ML estimates (not simulated directly):

Q: What does ML-DFT (r2SCAN) give for Ca2Pd4AgGa3 in P-4m2?
A: The reflectivity at 633 nm is 69.9 %.

Task: estimate the ML-DFT (r2SCAN) result for monoclinic ZnV$_{2}$N in Cm, no. 8.
Answer: reflectivity at 633 nm 55.0 %

Q: What does ML-DFT (r2SCAN) give for Mg3AlNi12Sn12 in Pm?
A: The reflectivity at 633 nm is 54.3 %.

Q: What does ML-DFT (r2SCAN) give for Pt9AgSn2 in P4/mmm?
A: The reflectivity at 633 nm is 65.1 %.